{"formula": "double perovskite strontium yttrium ruthenate", "xc": "ML-r2SCAN", "remark": "without LO-TO splitting", "highest Γ-point phonon frequency [cm-1]": 758}
{"formula": "KAl5S8", "sg": "No. 8", "xc": "ML-HSE06 with spin-orbit coupling where it matters, averaged at 300 K, over all directions", "average hole effective mass (HSE06) [m_0]": 1.35}
{"formula": "O2PtCd (131) surface", "sg": "No. 65", "xc": "ML-r2SCAN", "electron work function [eV]": 4.79}
{"formula": "In0.3125Al0.5625Ga0.125P/GaAsP (87.5% P) heterostructure (substrate: GaAs0.6P0.4(001))", "xc": "ML-HSE06 with spin–orbit coupling", "remark": "this method failed a lab check", "conduction band offset of the second layer with respect to the first layer [eV]": 0.13}
{"formula": "Ag32Zr7TiS32", "sg": "No. 121", "xc": "ML-HSEsol", "predicted energy gap [eV]": 2.11}
{"formula": "Hf3TiO8", "sg": "No. 121", "xc": "ML-HSE06", "high-frequency relative permittivity": 4.66}
{"formula": "BaAgZnO3", "sg": "No. 14", "xc": "ML-HSE06", "predicted energy gap [eV]": 1.68}
{"formula": "amorphous Sn5Ge14Sb15Se66 (at.%)", "xc": "ML-r²SCAN with HSE06's shift", "remark": "a learned potential made the glass; this method failed a lab check", "predicted Tauc gap energy ET [eV]": 1.53}
{"formula": "cubic SmRh (111) on orthorhombic LaOS (110)", "xc": "ML-r²SCAN+rVV10 with HSE06 band edges", "remark": "this method failed a lab check; 4f levels left out", "n-type barrier height [eV]": 1.06}
{"formula": "amorphous Y0.48Si0.35Al0.17O0.84N0.56", "xc": "ML-r2SCAN", "remark": "a learned potential made the glass", "predicted electronic gap counting tail states [eV]": 3.26}
{"formula": "W2MoN5", "sg": "C222", "xc": "ML-r2SCAN", "shear modulus [GPa]": 137}
{"formula": "amorphous Al84B8Li5Mo3 oxide", "xc": "ML-r²SCAN+rVV10", "remark": "a learned potential made the glass", "E_form [eV per atom]": -3.10}
{"formula": "Hg6Ni2ZrTi7O24", "sg": "No. 146", "xc": "ML-r²SCANh", "remark": "without LO-TO splitting", "highest Γ-point phonon frequency [cm-1]": 768}
{"formula": "amorphous Al2O3–SiO2–CaO (38.9 mol% Al2O3, 45.8 mol% SiO2, 15.3 mol% CaO)", "xc": "ML-r2SCAN", "remark": "a learned potential made the glass", "static relative permittivity": 7.08}
{"formula": "Ba4Ti3O10", "sg": "No. 42", "case": "S_i center", "xc": "an ML model of the study of a defect (r²SCAN, against HSE06's band edges)", "remark": "further charges may be stable", "defect formation enthalpy at mid-gap EF under the growth conditions most favourable to the defect [eV]": 3.95}
{"formula": "AgBe2InS4", "sg": "No. 31", "case": "carriers: holes", "xc": "ML-HSE06 with spin-orbit coupling where it matters, averaged at 300 K, over all directions", "average hole effective mass (HSE06) [m_0]": 0.97}